Surrogate-model predictions

compound & functional & remark & work of separation [J/m²] \\
\hline
Hf5Te4(110) (I4/m) with a Cu(100) (Fm-3m) overlayer & ML-predicted r2SCAN+rVV10 & - & 1.8 \\
Pm-3m YAg(100) on P3121 GaPO4(10-10) & ML-predicted r2SCAN+rVV10 & this method failed a lab check: work of separation & 2.56 \\
Imm2 Cu2GeTe3(101) on Fm-3m Xe(111) & ML-predicted r2SCAN+rVV10 & this method failed a lab check: work of separation & 0.19 \\
SrNbO3(101) (Pnma) with an ErMg(100) (Pm-3m) overlayer & ML-predicted r2SCAN+rVV10 & - & 3.06 \\
LaZn5(11-21) (P6/mmm) with a Ti5Si4(101) (P41212) overlayer & ML-predicted r2SCAN+rVV10 & - & 2.77 \\
Ti3AlC2(0001) (P63/mmc) with a TaN(100) (Fm-3m) overlayer & ML-predicted r2SCAN+rVV10 & - & 3.99 \\
InSe(0001) (P-6m2) with a KI(100) (Fm-3m) overlayer & ML-predicted r2SCAN+rVV10 & - & 0.2 \\
NaMgAs(001) (P4/nmm) with a NaI(100) (Fm-3m) overlayer & ML-predicted r2SCAN+rVV10 & - & 0.41 \\
Ba2ZrS4(001) (I4/mmm) with a Pt2B(0001) (P63/mmc) overlayer & ML-predicted r2SCAN+rVV10 & this method failed a lab check: work of separation & 1.4 \\
MoTe2(0001) (P63/mmc) with a TaB2(0001) (P6/mmm) overlayer & ML-predicted r2SCAN+rVV10 & this method failed a lab check: work of separation & 1.69 \\
AlF3(0001) (R-3c) with a TiSb2(110) (I4/mcm) overlayer & ML-predicted r2SCAN+rVV10 & this method failed a lab check: work of separation & 0.57 \\
Ir(111) on B-ended ReB2(0001) (rhenium diboride structure) & ML-predicted r2SCAN+rVV10 & this method has passed no lab check, and failed one on pairs that react & 3.25 \\
HfSiO4(100) (I41/amd) with a Cu2SnTe3(010) (Imm2) overlayer & ML-predicted r2SCAN+rVV10 & this method failed a lab check: work of separation & 0.51 \\
F-43m ZnSe(111)B on P21/m PbTi3O7(001) & ML-predicted r2SCAN+rVV10 & - & 0.97 \\
Al2O3(0001) (R-3c) with a MoO2(100) (P42/mnm) overlayer & ML-predicted r2SCAN+rVV10 & this method failed a lab check: work of separation & 0.95 \\
Ti2O3(01-12) (R-3c) with a ScB12(110) (Fm-3m) overlayer & ML-predicted r2SCAN+rVV10 & - & 2.63 \\